Q: What does ML-r2SCAN give for SrLa<sub>23</sub>Al<sub>72</sub> (space group P-6m2)?
A: The bulk modulus B<sub>0</sub> is 70 GPa.

Q: What does ML-r2SCAN give for Zr<sub>3</sub>Ti<sub>2</sub>Mn<sub>3</sub> (space group P6<sub>3</sub>/mmc)?
A: The bulk modulus B<sub>0</sub> is 82 GPa.

Q: What does ML-r2SCAN+rVV10 give for RbTcO<sub>4</sub> (space group P2<sub>1</sub>/c)?
A: The bulk modulus B<sub>0</sub> is 20.7 GPa.

Q: What does ML-r2SCAN give for CdZr<sub>4</sub>N<sub>3</sub> (space group P6<sub>3</sub>/mmc)?
A: The bulk modulus B<sub>0</sub> is 176 GPa.

Q: What does ML-r2SCAN give for NaTaS2 (space group P63/mmc)?
A: The bulk modulus B<sub>0</sub> is 85 GPa.

Q: What does ML-r2SCAN+U give for ordered Zn<sub>0.25</sub>Mg<sub>0.75</sub>F<sub>2</sub> (space group Fmm2)?
A: The bulk modulus B<sub>0</sub> is 101 GPa.

Q: What does ML-PBEsol give for Mo2ZrIn (space group Fm-3m)?
A: The bulk modulus B<sub>0</sub> is 171 GPa.

Q: What does ML-r2SCAN give for Ag<sub>6</sub>Au<sub>5</sub> (space group C2/m)?
A: The bulk modulus B<sub>0</sub> is 121 GPa.

Task: estimate the ML-r2SCAN result for Ti<sub>6</sub>CuIr (space group P321).
Answer: bulk modulus B<sub>0</sub> 143 GPa

Task: estimate the ML-r2SCAN result for Ge<sub>2</sub>Rh<sub>4</sub>GaSb (space group R-3m).
Answer: bulk modulus B<sub>0</sub> 168 GPa

Q: What does ML-r2SCAN give for MnTi<sub>2</sub>Te<sub>6</sub> (space group P-3m1)?
A: The bulk modulus B<sub>0</sub> is 23.2 GPa.

Task: estimate the ML-r2SCAN result for TeAl<sub>3</sub>Ge<sub>4</sub> (space group P-43m).
Answer: bulk modulus B<sub>0</sub> 58 GPa

Q: What does ML-r2SCAN give for Fe<sub>7</sub>Co<sub>24</sub>As (space group Pm-3m)?
A: The bulk modulus B<sub>0</sub> is 198 GPa.

Q: What does ML-r2SCAN give for Li5TaSe5 (space group C2/c)?
A: The bulk modulus B<sub>0</sub> is 29.1 GPa.

Q: What does ML-PBEsol give for NpTa4In4Bi6O22 (space group P4/mmm)?
A: The bulk modulus B<sub>0</sub> is 96 GPa.

Task: estimate the ML-r2SCAN+rVV10 result for BaCaN (space group R3m).
Answer: bulk modulus B<sub>0</sub> 26.7 GPa

Q: What does ML-r2SCAN give for Ba3Mg3AlP3H6 (space group P-1)?
A: The bulk modulus B<sub>0</sub> is 39.1 GPa.

Task: estimate the ML-r2SCAN result for Hf5Th3Zr3N6 (space group Pmma).
Answer: bulk modulus B<sub>0</sub> 161 GPa

Task: estimate the ML-r2SCAN+rVV10 result for NaC<sub>7</sub>Au<sub>3</sub> (space group P6/m).
Answer: bulk modulus B<sub>0</sub> 95 GPa

Task: estimate the ML-r2SCAN result for Ca<sub>10</sub>Sc<sub>5</sub>Co<sub>3</sub>Cu<sub>12</sub> (space group P-43m).
Answer: bulk modulus B<sub>0</sub> 51.1 GPa

Task: estimate the ML-r2SCAN result for Zr<sub>2</sub>TiAlGa<sub>2</sub>N<sub>6</sub> (space group P-1).
Answer: bulk modulus B<sub>0</sub> 211 GPa

Task: estimate the ML-r2SCAN result for ordered TlTe<sub>0.5</sub>S<sub>0.5</sub> (space group Fmmm).
Answer: bulk modulus B<sub>0</sub> 24.5 GPa

Q: What does ML-r2SCAN+U give for Mn2W3O8 (space group P63mc)?
A: The bulk modulus B<sub>0</sub> is 172 GPa.

Q: What does ML-r2SCAN give for Cs<sub>12</sub>Ga<sub>5</sub>Ca<sub>7</sub>Br<sub>41</sub> (space group Fdd2)?
A: The bulk modulus B<sub>0</sub> is 13.5 GPa.